F-43m ZnS(100) on Fm-3m SrO(100), fit 2 was studied in ML-r2SCAN+rVV10 with HSE06 band edges, where its conduction offset (film less substrate) equals -0.49 eV. Ba2 Ga3 Li2 (C2/m, No. 12) was studied in ML-r2SCAN meta-GGA, where its lowest plasma frequency equals 1.92 eV. Within ML-r2SCAN meta-GGA, Al2 Ge1 Li2 O6 (C2/m, No. 12) is found to have a Poisson ratio of 0.237. Within ML-r2SCAN meta-GGA, Bi1 Li5 (Cmmm, No. 65) is found to have a Poisson ratio of 0.197.